Estimated by a model fitted to DFT

film of orthorhombic cobalt digermanide (110) on fcc palladium(110) / ML-predicted r2SCAN+rVV10 / interfacial work of separation: 3.9 J m-2
film of cubic thorium mononitride (111) on cubic lanthanum dihydride (111) / ML-predicted r2SCAN+rVV10 / interfacial work of separation: 2.1 J m-2
film of hexagonal beryllium(0001) on cubic iridium(110) / ML-predicted r2SCAN+rVV10 / interfacial work of separation: 5.2 J m-2
Fm-3m Al(110) on C2/m Ga2O3(100) / ML-predicted r2SCAN+rVV10 (remark: this method failed a lab check: work of separation) / interfacial work of separation: 1 J m-2
P4/nmm InBi(102) on I-42d AgGaTe2(110) / ML-predicted r2SCAN+rVV10 (remark: this method failed a lab check: work of separation) / interfacial work of separation: 0.4 J m-2
film of D03 LaMg3(111) on zircon-type NbBO4(110) / ML-predicted r2SCAN+rVV10 (remark: this method failed a lab check: work of separation) / interfacial work of separation: 2.3 J m-2
film of orthorhombic Hf3AlN(021) on fcc thorium(100) / ML-predicted r2SCAN+rVV10 / interfacial work of separation: 3 J m-2
film of tetragonal tin dioxide (110) on rhombohedral RbDyS2(11-20) / ML-predicted r2SCAN+rVV10 / interfacial work of separation: 1.1 J m-2
Pm-3m TbMg(100) on P63/mcm Sc5Ge3(10-11) / ML-predicted r2SCAN+rVV10 / interfacial work of separation: 2.2 J m-2
film of δ-NbN(100) on tetragonal niobium phosphide (103) / ML-predicted r2SCAN+rVV10 / interfacial work of separation: 2.1 J m-2
film of monoclinic niobium triselenide (001) on cubic yttrium dititanate (100) / ML-predicted r2SCAN+rVV10 (remark: this method failed a lab check: work of separation) / interfacial work of separation: 0.6 J m-2
P6222 NbGe2(10-10) on Pnma Ni2Si(100) / ML-predicted r2SCAN+rVV10 / interfacial work of separation: 3.5 J m-2
Pnnm CuSe2(101) on Ima2 Ba2In2O5(100) / ML-predicted r2SCAN+rVV10 (remark: this method failed a lab check: work of separation) / interfacial work of separation: 1.3 J m-2
film of β-W(100) on body-centered tetragonal indium(110) / ML-predicted r2SCAN+rVV10 / interfacial work of separation: 3 J m-2
film of fcc silver(100) on chalcopyrite zinc tin antimonide (100) / ML-predicted r2SCAN+rVV10 (remark: this method failed a lab check: work of separation) / interfacial work of separation: 1 J m-2
I4/mmm In(101) on Im-3m V(110) / ML-predicted r2SCAN+rVV10 / interfacial work of separation: 2.8 J m-2
Pbcn V2C(111) on I4/mmm VNi3(101) / ML-predicted r2SCAN+rVV10 / interfacial work of separation: 5.1 J m-2
film of tetragonal titanium aluminide (001) on fluorite-type nickel disilicide (110) / ML-predicted r2SCAN+rVV10 / interfacial work of separation: 4.1 J m-2
film of half-Heusler LiAlSi(110) on antiperovskite Sr3BiN(110) / ML-predicted r2SCAN+rVV10 / interfacial work of separation: 0.8 J m-2
Fm-3m Cu(110) on F-43m BeSe(111)A / ML-predicted r2SCAN+rVV10 (remark: this method failed a lab check: work of separation) / interfacial work of separation: 1.4 J m-2
film of tetragonal Zr5Te4(100) on cubic Co2MnGa(110) / ML-predicted r2SCAN+rVV10 / interfacial work of separation: 1.7 J m-2
film of orthorhombic CaAg(111) on NiAs-type rhodium monotelluride (10-10) / ML-predicted r2SCAN+rVV10 / interfacial work of separation: 1.6 J m-2
film of orthorhombic Ir3Si4(100) on orthorhombic Ir2Si(001) / ML-predicted r2SCAN+rVV10 / interfacial work of separation: 4 J m-2
Fm-3m LaS(100) on Fm-3m PbF2(111) / ML-predicted r2SCAN+rVV10 (remark: this method failed a lab check: work of separation) / interfacial work of separation: 1 J m-2